## Ce4PrBi3O14 (Fd-3m)
ML-r2SCAN+rVV10 results
B_0: 154 GPa

## Mg(NH3)CO3 (Pna2_1), Li_Mg center
ML-hybrid DFT (HSE06) results
remark: further charges may be stable
(0/-) level relative to the valence band maximum: 1.05 eV

## ZrTaRu2SbTe (P-4m2)
ML-DFT (r2SCAN) results
electronic contribution to the dielectric constant from r2SCAN: 17.1

## TlAgCuSbS4 (I-4)
ML-HSE06+D3 results
formation energy: -0.24 eV/atom